At the ML-r²SCAN level, TaNbAuC (R3m) shows a ρ·λ of 10 ×10⁻¹⁶ Ω m².

According to ML-r²SCAN, Ag2 Ca1 Sr4 (P2_1/m) has a ρ·λ of 31 ×10⁻¹⁶ Ω m².

At the ML-r²SCAN level, Mn4 Zn5 Zr1 (P4/mmm) shows a ρ·λ of 20 ×10⁻¹⁶ Ω m².

At the ML-r²SCAN level, Si1 Sr6 Zn5 (Cmmm) shows a ρ·λ of 23 ×10⁻¹⁶ Ω m².

At the ML-r²SCAN level, Au1 Ga3 Ir1 Zn13 Zr1 (P3m1) shows a ρ·λ of 21 ×10⁻¹⁶ Ω m².

At the ML-r²SCAN level, rhombohedral Dy2Zn17 shows a ρ·λ of 20 ×10⁻¹⁶ Ω m².

At the ML-r²SCAN level, La2Co7B3 (P6/mmm) shows a ρ·λ of 30 ×10⁻¹⁶ Ω m².

At the ML-r²SCAN level, MgAs3Sb2 (C2/m) shows a ρ·λ of 61 ×10⁻¹⁶ Ω m².

According to ML-r²SCAN, Cs2Na3RhO6 (C2/m) has a ρ·λ of 86 ×10⁻¹⁶ Ω m².

According to ML-r²SCAN, Cu2 Pd3 Sc5 Tb2 (P4/mmm) has a ρ·λ of 17 ×10⁻¹⁶ Ω m².

According to ML-r²SCAN, Ba2Ag4InAl3 (C2/m) has a ρ·λ of 18 ×10⁻¹⁶ Ω m².

According to ML-r²SCAN, La1 Mg10 Ti1 (Pmmm) has a ρ·λ of 30 ×10⁻¹⁶ Ω m².

According to ML-r²SCAN, In9 Mg5 (C2/m) has a ρ·λ of 12 ×10⁻¹⁶ Ω m².

According to ML-r²SCAN, Ag3 Eu6 Ge1 Mn6 Ta2 (C2/m) has a ρ·λ of 51 ×10⁻¹⁶ Ω m².

According to ML-r²SCAN, Pt12 Sn3 Y1 (P4/mmm) has a ρ·λ of 33 ×10⁻¹⁶ Ω m².

At the ML-r²SCAN level, Fe2 Ga2 Ta9 W7 (Cm) shows a ρ·λ of 22 ×10⁻¹⁶ Ω m².